- P63/mmc Hf(0001) on C2/m BiSe2(10-1): ML-r2SCAN+rVV10 with HSE06 band edges (remark: this method failed a lab check) Schottky barrier height for electrons 0.4 eV
- CuS(0001)/MgF₂(100) interface, coincidence cell 2: ML-r2SCAN+rVV10 with HSE06 band edges (remark: this method failed a lab check) Schottky barrier height for electrons 2.2 eV
- NiTe₂(0001)/CdZnTe₂(112) [zincblende (110)] interface: ML-r2SCAN+rVV10 with HSE06 band edges (remark: this method failed a lab check) Schottky barrier height for electrons 1.0 eV
- Ta₂N(0001)/LaP(100) interface: ML-r2SCAN+rVV10 with HSE06 band edges (remark: this method failed a lab check) Schottky barrier height for electrons -0.5 eV
- Im-3m W(110) on Pna21 BiInO3(100): ML-r2SCAN+rVV10 with HSE06 band edges (remark: this method failed a lab check) Schottky barrier height for electrons 1.6 eV
- TiIr₃(110)/La₂SiO₅(100) interface: ML-r2SCAN+rVV10 with HSE06 band edges (remark: this method failed a lab check) Schottky barrier height for electrons 2.3 eV
- Fm-3m Ni(100) on P42/mnm MgSb2O6(001): ML-r2SCAN+rVV10 with HSE06 band edges (remark: this method failed a lab check) Schottky barrier height for electrons 0.6 eV
- Fm-3m TiN(100) on Fm-3m Na2Te(111): ML-r2SCAN+rVV10 with HSE06 band edges (remark: this method failed a lab check) Schottky barrier height for electrons 0.6 eV
- Zn(0001)/hexagonal MoS₂(0001) interface: ML-r2SCAN+rVV10 with HSE06 band edges (remark: this method failed a lab check) Schottky barrier height for electrons 0.4 eV
- Nb(110)/cubic ZnS(100) interface: ML-r2SCAN+rVV10 with HSE06 band edges (remark: this method failed a lab check) Schottky barrier height for electrons 1.5 eV
- Ir(100)/AlInN₂(010) [wurtzite (10-10)] interface: ML-r2SCAN+rVV10 with HSE06 band edges (remark: this method failed a lab check) Schottky barrier height for electrons 0.9 eV
- Ag(111)/KDyS₂(10-14) interface, coincidence cell 2: ML-r2SCAN+rVV10 with HSE06 band edges (remark: this method failed a lab check; 4f levels left out) Schottky barrier height for electrons 0.9 eV
- R-3m Sb(0001) on P-3m1 AgScSe2(10-10): ML-r2SCAN+rVV10 with HSE06 band edges (remark: this method failed a lab check) Schottky barrier height for electrons 0.5 eV
- Pt₂Te₃(0001)/In₄Se₃(100) interface: ML-r2SCAN+rVV10 with HSE06 band edges (remark: this method failed a lab check) Schottky barrier height for electrons 0.4 eV
- Pb(111)/triclinic HfZrO₄(001) [baddeleyite (001)] interface: ML-r2SCAN+rVV10 with HSE06 band edges (remark: this method failed a lab check) Schottky barrier height for electrons 1.2 eV
- Pm-3n Mo3Si(110) on Fm-3m CaS(100): ML-r2SCAN+rVV10 with HSE06 band edges (remark: this method failed a lab check) Schottky barrier height for electrons 0.5 eV